Learned estimates of DFT results (not first-principles results):

With ML-r2SCAN, we obtain for the NiKO4 (010) surface (P2/c) a mean tensile surface stress (τ11 + τ22)/2 of 0.24 N/m.

With ML-r2SCAN, we obtain for the CaAl (310) surface (Cmcm) a mean tensile surface stress (τ11 + τ22)/2 of 0.62 N/m.

Calculations on the BePbI2N4Cl2 (010) surface (P-1) with ML-r2SCAN yield a mean tensile surface stress (τ11 + τ22)/2 of 0.02 N/m.

With ML-r2SCAN, we obtain for the FeAu2 (20-1) surface (C2/m) a mean tensile surface stress (τ11 + τ22)/2 of 1.90 N/m.

Calculations on the KNaO (101) surface (P4/nmm) with ML-r2SCAN yield a mean tensile surface stress (τ11 + τ22)/2 of 0.79 N/m.

Calculations on the (010) surface of PrMoO4Br (P-1) with ML-r2SCAN yield a mean tensile surface stress (τ11 + τ22)/2 of 0.44 N/m.

Calculations on the Sc18Ni6Se3SO20 (131) surface (C2/m) with ML-r2SCAN yield a mean tensile surface stress (τ11 + τ22)/2 of 1.71 N/m.

With ML-r2SCAN, we obtain for the Mg2PtRh5B2 (221) surface (P4/mbm) a mean tensile surface stress (τ11 + τ22)/2 of 1.90 N/m.

With ML-r2SCAN, we obtain for the (001) surface of MgZrNi2Y2 (I-42d) a mean tensile surface stress (τ11 + τ22)/2 of 0.88 N/m.

Calculations on the BaZr3O7 (101) surface (P2_1/m) with ML-r2SCAN yield a mean tensile surface stress (τ11 + τ22)/2 of 1.39 N/m.

Calculations on the (021) surface of HgGaSi5As3 (P1) with ML-r2SCAN+rVV10 yield a mean tensile surface stress (τ11 + τ22)/2 of 0.57 N/m.

With ML-r2SCAN, we obtain for the ZnTi6Ir (031) surface (P-1) a mean tensile surface stress (τ11 + τ22)/2 of 1.61 N/m.

With ML-r2SCAN+rVV10, we obtain for the Sn3O4 (100) surface (P2_1/c) a mean tensile surface stress (τ11 + τ22)/2 of -0.05 N/m.

Calculations on the Li3Rh2 (10-11) surface (R-3m) with ML-r2SCAN yield a mean tensile surface stress (τ11 + τ22)/2 of 1.00 N/m.

Calculations on the HfAuGa (100) surface (P4/nmm) with ML-r2SCAN yield a mean tensile surface stress (τ11 + τ22)/2 of 1.15 N/m.

With ML-r2SCAN, we obtain for the InBiO2 (0001) surface (R-3m) a mean tensile surface stress (τ11 + τ22)/2 of 1.31 N/m.